Machine-learning estimates, not calculations

[ML-r2SCAN+rVV10] V5Si3(100) (I4/mcm) on SrCaSi(100) (Pnma) (remark: this method failed a lab check: work of separation): interfacial work of separation = 2.08 J m-2
[ML-r2SCAN+rVV10] HgIn(11-20) (R-3m) on PtGe(101) (Pnma): interfacial work of separation = 1.83 J m-2
[ML-r2SCAN+rVV10] NaBr(110) (Fm-3m) on GaAs(100) (F-43m): interfacial work of separation = 0.42 J m-2
[ML-r2SCAN+rVV10] LaRh(111) (Cmcm) on Y3Ge5(001) (Fdd2): interfacial work of separation = 2.19 J m-2
[ML-r2SCAN+rVV10] Cu3Sn(100) (Pmmn) on TbMg(110) (Pm-3m): interfacial work of separation = 2.22 J m-2
[ML-r2SCAN+rVV10] GeO2(110) (P4_2/mnm) on FeSe2(001) (Pnnm): interfacial work of separation = 0.44 J m-2
[ML-r2SCAN+rVV10] Pnma Cs2S(100) on P4/nmm TmOI(001): interfacial work of separation = 0.25 J m-2
[ML-r2SCAN+rVV10] CuAl(10-1) (C2/m) on TaSi2(0001) (P6_422): interfacial work of separation = 3.11 J m-2
[ML-r2SCAN+rVV10] Fm-3m LaS(100) on I4/mmm Ba2ZrO4(110) (remark: this method failed a lab check: work of separation): interfacial work of separation = 1.01 J m-2
[ML-r2SCAN+rVV10] Sr2Sn(001) (Pnma) on Sr2PdO3(001) (Immm): interfacial work of separation = 0.87 J m-2
[ML-r2SCAN+rVV10] NaTmS2(10-14) (R-3m) on Rb2Se(110) (Fm-3m): interfacial work of separation = 0.45 J m-2
[ML-r2SCAN+rVV10] TiC(100) (Fm-3m) on AlB2(0001) (P6/mmm): interfacial work of separation = 2.48 J m-2